Surrogate-model predictions for known or invented materials (not simulated directly)

We ran ML-r2SCAN+U on Zn3Cd2Ni5F30 (P1) and found that its VB1–VB2 splitting in the spin channel of the VBM is 0.022 eV. We ran ML-r2SCAN+U+rVV10 on Na2Mn4VTe2O18 (Pmm2) and found that its VB1–VB2 splitting in the spin channel of the VBM is 0.259 eV. When La$_{3}$MoS$_{6}$ (P2$_{1}$/m) is calculated with ML-r2SCAN+rVV10, the VB1–VB2 splitting in the spin channel of the VBM is 0.092 eV. We ran ML-r2SCAN+U on BaCaMgCuPb$_{2}$O$_{8}$ (I4$_{1}$/a) and found that its VB1–VB2 splitting in the spin channel of the VBM is 0.061 eV. We ran ML-r2SCAN+U on Ba$_{3}$Sn$_{2}$VO$_{9}$ (I$\bar{4}$2m) and found that its VB1–VB2 splitting in the spin channel of the VBM is 1.366 eV. We ran ML-DFT (r2SCAN) on Sr$_{2}$CoC$_{4}$ (P$\bar{1}$) and found that its VB1–VB2 splitting in the spin channel of the VBM is 0.091 eV. We ran ML-r2SCAN+rVV10 on K$_{2}$FeMoS$_{4}$ (Fddd) and found that its VB1–VB2 splitting in the spin channel of the VBM is 0.057 eV. We ran ML-DFT (r2SCAN) on Cs$_{2}$RbNa$_{2}$MoO$_{6}$ (Imm2) and found that its VB1–VB2 splitting in the spin channel of the VBM is 0.027 eV. When CrCsF$_{6}$ (R$\bar{3}$) is calculated with ML-DFT (r2SCAN), the VB1–VB2 splitting in the spin channel of the VBM is 1.397 eV. We ran ML-r2SCAN+U+rVV10 on Fe(ScF$_{4}$)$_{3}$ (I4/mmm) and found that its VB1–VB2 splitting in the spin channel of the VBM is 0.016 eV. We ran ML-r2SCAN+U on KBa$_{2}$UO$_{5}$ (Immm) and found that its VB1–VB2 splitting in the spin channel of the VBM is 1.169 eV. We ran ML-r2SCAN+rVV10 on Si6H4Cl2CuN2S (P21/m) and found that its VB1–VB2 splitting in the spin channel of the VBM is 0.007 eV. When C16H20FeN6O8 (P-1) is calculated with ML-r2SCAN+rVV10, the VB1–VB2 splitting in the spin channel of the VBM is 1.233 eV. When CuScTi$_{4}$O$_{10}$ (I$\bar{4}$2d) is calculated with ML-r2SCAN+U, the VB1–VB2 splitting in the spin channel of the VBM is 0.009 eV. We ran ML-DFT (r2SCAN) on Cu4O(TaO4)2 (Pnma) and found that its VB1–VB2 splitting in the spin channel of the VBM is 0.000 eV. When CaMoF$_{6}$ (Fm$\bar{3}$m) is calculated with ML-r2SCAN+U, the VB1–VB2 splitting in the spin channel of the VBM is 0.000 eV. We ran ML-DFT (r2SCAN) on RbPuO$_{2}$(CO$_{3}$) (P6$_{3}$/mmc) and found that its VB1–VB2 splitting in the spin channel of the VBM is 0.000 eV. When Ca$_{6}$NdSm$_{2}$Fe$_{3}$O$_{15}$ (P1) is calculated with ML-r2SCAN+U, the VB1–VB2 splitting in the spin channel of the VBM is 0.034 eV. We ran ML-r2SCAN+U on RbCeCu$_{2}$Cl$_{8}$ (C2/m) and found that its VB1–VB2 splitting in the spin channel of the VBM is 0.540 eV. When NaKIrF$_{6}$ (P$\bar{1}$) is calculated with ML-DFT (r2SCAN), the VB1–VB2 splitting in the spin channel of the VBM is 0.010 eV. When Cr2FBr3 (Pmn21) is calculated with ML-r2SCAN+U+rVV10, the VB1–VB2 splitting in the spin channel of the VBM is 0.008 eV. We ran ML-r2SCAN+U on Li$_{2}$Zr$_{3}$NbV$_{7}$O$_{21}$ (P2/m) and found that its VB1–VB2 splitting in the spin channel of the VBM is 0.014 eV. When Ca$_{2}$YCuO$_{6}$ (P2$_{1}$/c) is calculated with ML-DFT (r2SCAN), the VB1–VB2 splitting in the spin channel of the VBM is 0.001 eV. We ran ML-r2SCAN+rVV10 on Y3USe4I4 (Amm2) and found that its VB1–VB2 splitting in the spin channel of the VBM is 0.009 eV. We ran ML-r2SCAN+U on Fe$_{2}$OF$_{4}$ (Amm2) and found that its VB1–VB2 splitting in the spin channel of the VBM is 0.150 eV. We ran ML-r2SCAN+rVV10 on K2Cu2USe4 (C2/m, no. 12) and found that its VB1–VB2 splitting in the spin channel of the VBM is 0.261 eV. When Mn$_{3}$VI$_{8}$ (R$\bar{3}$m) is calculated with ML-r2SCAN+U+rVV10, the VB1–VB2 splitting in the spin channel of the VBM is 0.003 eV. When TlBiCo$_{2}$Cl$_{8}$ (R$\bar{3}$) is calculated with ML-r2SCAN+U+rVV10, the VB1–VB2 splitting in the spin channel of the VBM is 0.006 eV. When Co$_{4}$Ta$_{2}$S$_{9}$ (P$\bar{3}$c1) is calculated with ML-r2SCAN+U, the VB1–VB2 splitting in the spin channel of the VBM is 0.012 eV. We ran ML-r2SCAN+rVV10 on GdRe$_{3}$Ni$_{2}$Ir$_{2}$Br$_{12}$O (P2$_{1}$/c) and found that its VB1–VB2 splitting in the spin channel of the VBM is 0.003 eV. We ran ML-r2SCAN+U on Ag$_{2}$NiF$_{8}$ (C2/m) and found that its VB1–VB2 splitting in the spin channel of the VBM is 0.095 eV.